Machine-learning estimates for known or invented materials (not first-principles results):

Within ML-DFT-r2SCAN, Cs3Sn3Ga8 intermetallic (space group Immm) is found to have a width of hyperbolic range of 0.005 eV. Within ML-DFT-r2SCAN, PdPt9In2 intermetallic (space group P4/mmm) is found to have a reflectance (dip in reflectance) of 60.0 %. Mg2Zr3In4Pd27 intermetallic (space group P3) was studied in ML-DFT-r2SCAN, where its cohesive energy with spin-orbit coupling equals 4.51 eV/atom. Within ML-DFT-HSE06, O16H10 (space group P21/c) is found to have an estimated band gap with spin-orbit coupling of 3.15 eV. Sr2CaMg6RuPt2 (space group Cmcm) was studied in ML-DFT-r2SCAN, where its Young's modulus equals 59 GPa. Ba2Sr2CaSb3O12 (space group P-4m2) was studied in ML-DFT-r2SCAN, where its density equals 6.13 g/cm³. KPt2Se3 (potassium platinum selenide) (space group R-3m) was studied in ML-r2SCAN+rVV10, where its longitudinal sound speed equals 2.81 km/s. Within ML-DFT-r2SCAN, BaCd2Te3Pb2O15 (space group P-1) (temp. 300 K) is found to have a tunnelling percent of conductivity of 31.8. RbCa(CO3)F (space group P-62m) was studied in ML-r2SCAN shifted to the HSE06 gap, where its estimated onset above band gap equals 1.481 eV. Within ML-DFT-r2SCAN, K9AgCu2O6 (potassium silver copper oxide) (space group C2/m) is found to have an estimated band gap with spin-orbit coupling of 1.56 eV. Rb2O (rubidium oxide) (space group Fd-3m) was studied in ML-DFT-HSE06, where its net moment equals 0.000 μB/atom. KAuO2(001) covered by SrNiF6(11-20) was studied in ML-r2SCAN+rVV10 with HSE06 band edges, where its conduction offset (film less substrate) equals -1.63 eV. Zr5Ru4Ga intermetallic (space group P4/mmm) was studied in ML-DFT-r2SCAN, where its density equals 8.76 g/cm³. Within ML-r2SCAN with HSE06 band edges, Ti4P3/diamond(001) (remark: this method failed a lab check) is found to have a hole barrier of 1.37 eV. Within ML-r2SCAN with HSE06's shift, a-La0.86Hf0.14O1.57 (remark: a learned potential made the glass; this method failed a lab check) is found to have a refractive index at 633 nm of 2.081. Mo3Pd2 intermetallic (space group Pmmn) was studied in ML-DFT-r2SCAN, where its interband ε2 (3 eV) equals 26.3.